Calculated results with some random noise added

Crystal & Space group & Case & Method & Remark & Result \\
\hline
HfZrO4 & Pc & N on O's site next to W on Hf's site, an ordered alloy & approximate HSE06 & a level of N_O–W_Hf may be missing & transition level above valence band (+1/0) 4.32 eV \\
monoclinic HfO2 & P21/c & Ca on Hf's site next to Nb on Hf's site & approximate HSE06 & the host may rearrange around Ca_Hf–Nb_Hf(+1) & +1/-1 charge-state transition energy above the VBM 1.19 eV \\
α-quartz SiO2 & - & B substituting for Si paired with a K atom at an interstitial site & approximate HSE06 & - & complex binding energy for total charge 0 1.54 eV \\
4H-SiC & P63mc & Sc on Si's site next to Ti on Si's site & approximate HSE06 & - & binding energy (positive if they attract) (Sc_Si(0) + Ti_Si(0) → Sc_Si–Ti_Si(0)) 0.26 eV \\